Machine-learning estimates, not calculations

Task: estimate the estimated HSE06 result for the 1NN complex of substitutional Mg on the Al site with one Mg atom in place of a host Al atom in theta-Al2O3.
Answer: binding energy (positive if they attract) (between neutral defects) 0.42 eV